Surrogate-model predictions

wurtzite AlN, substitutional Hf on the Al site immediately neighbouring the C_Al substitutional defect by estimated HSE06 (remark: shallow levels aren't counted) -> E(0/-2) − E_VBM 4.55 eV
monoclinic ZrO2 [P21/c], Sn on the Zr sublattice immediately neighbouring the O interstitial by estimated HSE06 (remark: shallow levels aren't counted) -> thermodynamic -2/-4 level above the valence band 4.33 eV